* Sc2Se3 (C2/m), Sb on Se's site, in the growth that favours it most: ML-r²SCAN with HSE06 band edges (remark: further charges may be stable) formation energy with Fermi level in mid gap 1.38 eV
* orthorhombic CdZn₂Te₂S (Cmc2₁, No. 36), Cuᵢ center: an ML model of the study of a defect (r²SCAN+rVV10, against HSE06's band edges) (remark: further charges may be stable) defect's formation energy in mid-gap, under the growth that favours it 1.23 eV
* tetragonal WSrO₄ (I4₁/a, No. 88), Hᵢ center: an ML model of the study of a defect (r²SCAN, against HSE06's band edges) (remark: further charges may be stable) defect's formation energy in mid-gap, under the growth that favours it 1.16 eV
* P2O5 (Pnma), N on O's site, in the growth that favours it most: ML-r²SCAN+rVV10 with HSE06 band edges (remark: further charges may be stable) formation energy with Fermi level in mid gap 0.90 eV
* monoclinic InAgTeS (Cc, No. 9), Hᵢ center, optimal growth conditions for forming the defect: ML-r²SCAN+rVV10 with HSE06 band edges (remark: further charges may be stable) formation energy with Fermi level in mid gap 1.27 eV
* AlGe2P (Pmm2), Ge vacancy, in the growth that favours it most: ML-r²SCAN with HSE06 band edges (remark: further charges may be stable) formation energy with Fermi level in mid gap 2.20 eV
* monoclinic WYN₃ (C2/c, No. 15), Ca(Y) center: an ML model of the study of a defect (r²SCAN, against HSE06's band edges) (remark: further charges may be stable) defect's formation energy in mid-gap, under the growth that favours it 1.31 eV
* cubic In₆HfGe₂O₉ (Fm3̄m, No. 225), Hf(Ge) center, optimal growth conditions for forming the defect: ML-r²SCAN with HSE06 band edges (remark: further charges may be stable) formation energy with Fermi level in mid gap 0.81 eV
* monoclinic MnPSe₂S (C2/m, No. 12), Znᵢ center: an ML model of the study of a defect (r²SCAN+rVV10, against HSE06's band edges) (remark: further charges may be stable) defect's formation energy in mid-gap, under the growth that favours it 2.23 eV
* rhombohedral Cd₁₂Zn₃Te₅S₁₀ (R3m, No. 160), Ag(Cd) center, optimal growth conditions for forming the defect: ML-r²SCAN+rVV10 with HSE06 band edges (remark: further charges may be stable) formation energy with Fermi level in mid gap 0.01 eV
* monoclinic Ta₂O₅ (Cm, No. 8), F(O) center, optimal growth conditions for forming the defect: ML-r²SCAN with HSE06 band edges (remark: further charges may be stable) formation energy with Fermi level in mid gap -0.91 eV
* tetragonal Al₂LiAsS₂ (I4̄m2, No. 119), Ge(As) center: an ML model of the study of a defect (r²SCAN+rVV10, against HSE06's band edges) (remark: further charges may be stable) defect's formation energy in mid-gap, under the growth that favours it 1.02 eV
* Ba3Al3NbSi2O14 (P321), Ga on Al's site, in the growth that favours it most: ML-r²SCAN with HSE06 band edges (remark: further charges may be stable) formation energy with Fermi level in mid gap 0.03 eV
* rhombohedral ordered Sn₀.₁₂₅Ge₀.₈₇₅Te (R3m, No. 160), Liᵢ center: an ML model of the study of a defect (r²SCAN+rVV10, against HSE06's band edges) (remark: further charges may be stable) defect's formation energy in mid-gap, under the growth that favours it 1.25 eV
* monoclinic Ta₂MgO₆ (C2/m, No. 12), Taᵢ center, optimal growth conditions for forming the defect: ML-r²SCAN with HSE06 band edges (remark: further charges may be stable) formation energy with Fermi level in mid gap -1.58 eV
* BN (P63mc), S on N's site, in the growth that favours it most: ML-r²SCAN with HSE06 band edges (remark: further charges may be stable) formation energy with Fermi level in mid gap 4.96 eV
* tetragonal SnZnSb₂ (I4̄2d, No. 122), Ga(Sn) center, optimal growth conditions for forming the defect: ML-r²SCAN+rVV10 with HSE06 band edges (remark: further charges may be stable) formation energy with Fermi level in mid gap -0.14 eV
* rhombohedral TiS₂ (R3̄m, No. 166), Liᵢ center, optimal growth conditions for forming the defect: ML-r²SCAN+rVV10 with HSE06 band edges (remark: further charges may be stable) formation energy with Fermi level in mid gap 0.04 eV
* HfS2 (P-3m1), Zr on Hf's site, in the growth that favours it most: ML-r²SCAN+rVV10 with HSE06 band edges (remark: further charges may be stable) formation energy with Fermi level in mid gap 0.09 eV
* Bi3In5O12 (C2/m), O on In's site, in the growth that favours it most: ML-r²SCAN with HSE06 band edges (remark: further charges may be stable) formation energy with Fermi level in mid gap 2.27 eV
* tetragonal Al₂BeSiP₄ (I4̄, No. 82), P(Be) center, optimal growth conditions for forming the defect: ML-r²SCAN with HSE06 band edges (remark: further charges may be stable) formation energy with Fermi level in mid gap 1.49 eV
* monoclinic TaRbO₃ (C2/m, No. 12), Pm(Rb) center, optimal growth conditions for forming the defect: ML-r²SCAN with HSE06 band edges (remark: further charges may be stable) formation energy with Fermi level in mid gap -1.55 eV
* WO3 (Pnma), Sb on W's site: an ML model of the study of a defect (r²SCAN, against HSE06's band edges) (remark: further charges may be stable) defect's formation energy in mid-gap, under the growth that favours it 1.30 eV
* Cd3TeS2 (Fdd2), Sb on Te's site, in the growth that favours it most: ML-r²SCAN+rVV10 with HSE06 band edges (remark: further charges may be stable) formation energy with Fermi level in mid gap 0.93 eV